# Neural-network predictions for materials that may not exist

formula	space group	theory	cohesive energy [eV/atom]
La2Rh4BiAs3	P-4m2	ML-r2SCAN meta-GGA	4.9
Lu5CP3	Pnma	ML-r2SCAN meta-GGA	5.8
Rb3TlPb3S8	Pmn21	ML-r2SCAN+rVV10	3.3
Sn3HfCd4	P4/mmm	ML-r2SCAN+rVV10	2.7
Na2TiO2S	Cm	ML-r2SCAN+rVV10	5.0
RbAlTiO4	Pna21	ML-r2SCAN+rVV10	6.1
PbZn2O4	P42/mmc	ML-r2SCAN meta-GGA	3.7
Co2SbMoS6	P63/mmc	ML-r2SCAN+rVV10	4.2
ScAl4In7Sb4P8	P1	ML-r2SCAN+rVV10	3.7
ZrCoSi	Imm2	ML-r2SCAN meta-GGA	5.8
Ca12InZn6	Im-3	ML-r2SCAN meta-GGA	2.1
Zn2AuSbO6	P21/c	ML-r2SCAN+rVV10	3.9
Pt4PdO2Ga	R-3m	ML-r2SCAN meta-GGA	4.9
Sr6Pd2C	P21/c	ML-r2SCAN meta-GGA	3.1
NpH3SiPO5	P-1	ML-r2SCAN+rVV10	5.3
ordered SrSi0.125Sn0.875Sb2	I4/mcm	ML-r2SCAN+rVV10	3.4
Ba2GaAs3O10	P63cm	ML-r2SCAN meta-GGA	4.8
YNiAl5	Cmcm	ML-r2SCAN meta-GGA	4.3
GdNO4	P21	ML-r2SCAN+rVV10	5.4
ordered Ba1.5Sr1.5FeO4	P-3	ML-r2SCAN meta-GGA	5.2
Cr2FeCu4Ag8	Pm-3n	ML-r2SCAN meta-GGA	3.2
TlIn2C3S9	Pmmn	ML-r2SCAN meta-GGA	3.9
HgGa2S2	P1	ML-r2SCAN+rVV10	3.1
Hf2W3Al	P-43m	ML-r2SCAN meta-GGA	6.8